crystal; symmetry; theory; predicted bandgap energy [eV]
SrPbY8Si6O26; P3; ML-HSE06; 5.61